Surrogate-model predictions

Formula & Functional & Remark & Work of separation per unit area [J/m²] \\
\hline
Pm-3m SrMg(111) on Fd-3m LiZn(111) & estimated r²SCAN+rVV10 & - & 1.3 \\
Fm-3m VN(100) on Pmmn Ag3Sn(100) & estimated r²SCAN+rVV10 & - & 1.1 \\
C2/m Nb₆C₅(021) on a P6̄m2 MoP(101̄0) substrate & estimated r²SCAN+rVV10 & - & 2.62 \\
Pm3̄m ZrRh₃(110) on a P2₁3 RuSi(110) substrate & estimated r²SCAN+rVV10 & this method failed a lab check: work of separation & 4.67 \\